Formula  Space group  Method  Birefringence in the long-wavelength limit
TlFe12O19  P63/mmc  ML-r2SCAN+U shifted to the HSE06 gap  0.051
triclinic C26H16F8P2  P-1, No. 2  ML-r2SCAN+rVV10 shifted to the HSE06 gap  0.31
rhombohedral Cr3Ge8MoO28  R3c, No. 161  ML-r2SCAN shifted to the HSE06 gap  0.0222
Tl2Y2HfSe6  C2/m  ML-r2SCAN+rVV10 shifted to the HSE06 gap  0.097
Na3Li2ClO6  P1  ML-r2SCAN shifted to the HSE06 gap  0.042
Rb2KRh3F12  R-3m  ML-r2SCAN shifted to the HSE06 gap  0.083
rhombohedral C10H8Cl2N2CdHg  R3m, No. 160  ML-r2SCAN+rVV10 shifted to the HSE06 gap  0.192
La6Al2SiSe14  P3  ML-r2SCAN+rVV10 shifted to the HSE06 gap  0.0183
triclinic Ag3YLa2Se6  P-1, No. 2  ML-r2SCAN+rVV10 shifted to the HSE06 gap  0.079
Si3H2N2O3  P21/c  ML-r2SCAN+rVV10 shifted to the HSE06 gap  0.041
triclinic InNpCd2Cl8  P-1, No. 2  ML-r2SCAN+rVV10 shifted to the HSE06 gap  0.069
monoclinic Ge14H20O3S  C2, No. 5  ML-r2SCAN+rVV10 shifted to the HSE06 gap  0.120
orthorhombic KLi2Br3  Cmcm, No. 63  ML-r2SCAN+rVV10 shifted to the HSE06 gap  0.0083
hexagonal HCaAs2  P-62m, No. 189  ML-r2SCAN+rVV10 shifted to the HSE06 gap  0.68
monoclinic AlIn2MoN5  P2/c, No. 13  ML-r2SCAN shifted to the HSE06 gap  0.178
triclinic HoWO4Cl  P-1, No. 2  ML-r2SCAN shifted to the HSE06 gap  0.085
monoclinic LaGaTe2  Pm, No. 6  ML-r2SCAN+rVV10 shifted to the HSE06 gap  0.51
monoclinic HgZr(AsO4)2  C2/m, No. 12  ML-r2SCAN shifted to the HSE06 gap  0.089
orthorhombic ordered P2Se1.5S1.5  Pmc21, No. 26  ML-r2SCAN+rVV10 shifted to the HSE06 gap  0.65
triclinic O19I15N2P  P-1, No. 2  ML-r2SCAN+rVV10 shifted to the HSE06 gap  0.31
orthorhombic CrGa2WO8  Cmmm, No. 65  ML-r2SCAN+U shifted to the HSE06 gap  0.39
monoclinic C9H13NO6S  P21, No. 4  ML-r2SCAN+rVV10 shifted to the HSE06 gap  0.107
orthorhombic Li8Sb2Se  Immm, No. 71  ML-r2SCAN shifted to the HSE06 gap  0.080
triclinic C7H19IrN12  P-1, No. 2  ML-r2SCAN+rVV10 shifted to the HSE06 gap  0.248
monoclinic TlSe2Au  C2/m, No. 12  ML-r2SCAN+rVV10 shifted to the HSE06 gap  0.62
orthorhombic Fr2NaCoF6  Immm, No. 71  ML-r2SCAN+U shifted to the HSE06 gap  0.0140
monoclinic BaSr2Cr2O8  C2, No. 5  ML-r2SCAN+U shifted to the HSE06 gap  0.064
KUO3I  P21/m  ML-r2SCAN+rVV10 shifted to the HSE06 gap  0.194
rhombohedral BaCaNI  R-3m, No. 166  ML-r2SCAN+rVV10 shifted to the HSE06 gap  0.030
Ba2SnS4  Pnma  ML-r2SCAN+rVV10 shifted to the HSE06 gap  0.069
tetragonal KNa2AsSe4  P-421c, No. 114  ML-r2SCAN+rVV10 shifted to the HSE06 gap  0.039
orthorhombic ordered Cs0.75Rb0.25Br  Cmmm, No. 65  ML-r2SCAN+rVV10 shifted to the HSE06 gap  0.0010